Estimated by a model fitted to DFT

zircon-type ZrSiO<sub>4</sub>, defect pair of Fe substituting for Si and Y substituting for Zr by ML-estimated HSE06 → E<sub>b</sub> (isolated defects minus complex) for E<sub>F</sub> at the VBM 0.4 eV
monoclinic HfO2 (space group P21/c), Cu on Hf's site next to Nb on Hf's site by surrogate HSE06 → E<sub>b</sub> (isolated defects minus complex) for E<sub>F</sub> at midgap 0.77 eV
beta-Si<sub>3</sub>N<sub>4</sub>, defect pair of Al substituting for Si and Nb substituting for Si by ML-HSE06 (remark: shallow levels aren't counted) → charge-state transition level (1−/2−) referenced to the VBM 4.74 eV
rutile GeO<sub>2</sub>, defect pair of Si substituting for Ge and Zn substituting for Ge by ML-estimated HSE06 → E<sub>b</sub> (isolated defects minus complex) for Si<sub>Ge</sub><sup>×</sup> + Zn<sub>Ge</sub>′ ⇌ (Si<sub>Ge</sub>-Zn<sub>Ge</sub>)′ 0.29 eV
C (space group Fd-3m), Lu on C's site next to O on C's site by surrogate HSE06 → E<sub>b</sub> (isolated defects minus complex) for Lu<sub>C</sub><sup>×</sup> + O<sub>C</sub><sup>•</sup> ⇌ (Lu<sub>C</sub>-O<sub>C</sub>)<sup>•</sup> 5.07 eV
GaN, defect pair of Cl substituting for N and Li at an interstitial site by ML-HSE06 → E<sub>b</sub> (isolated defects minus complex) for E<sub>F</sub> at the CBM 0.22 eV
Ge, defect pair of Ni at an interstitial site and O at an interstitial site by ML-estimated HSE06 → E<sub>b</sub> (isolated defects minus complex) for neutral defects 0.37 eV
2H-WS<sub>2</sub> (space group P6<sub>3</sub>/mmc, no. 194), defect pair of Mg substituting for W and N at an interstitial site by ML-estimated HSE06 (remark: shallow levels aren't counted) → charge-state transition level (1+/0) referenced to the VBM 0.05 eV
wurtzite AlN (space group P63mc), P on N's site next to W on Al's site by surrogate HSE06 (remark: shallow levels aren't counted) → charge-state transition level (3+/2+) referenced to the VBM 1.59 eV
beta-Ga<sub>2</sub>O<sub>3</sub> (space group C2/m, no. 12), defect pair of Sn substituting for Ga and Ni at an interstitial site by ML-estimated HSE06 → E<sub>b</sub> (isolated defects minus complex) for neutral defects 0.08 eV
ZnGaInO<sub>4</sub> (space group P2/m, no. 10), defect pair of Ag substituting for In and Sr substituting for In, an ordered alloy by ML-predicted HSE06 → E<sub>b</sub> (isolated defects minus complex) for Ag<sub>In</sub><sup>•</sup> + Sr<sub>In</sub><sup>×</sup> ⇌ (Ag<sub>In</sub>-Sr<sub>In</sub>)<sup>•</sup> 0.48 eV
zincblende BAs, interstitial Au diffusion, charge state +1 by surrogate HSE06 → migration barrier 1.19 eV